crystal & space group & method & remark & result \\
\hline
Al$_{3}$CuAs$_{2}$Se$_{2}$(001) surface & P$\bar{4}$m2 & an ML model of the study of adsorption in HSE06+D4 (starting from r²SCAN's structures) & - & CO adsorption energy (HSE06+D4) -0.59 eV \\
AuCu on CdTe(001) & - & ML-r²SCAN with HSE06 band edges & this method failed a lab check & n-SBH 0.39 eV \\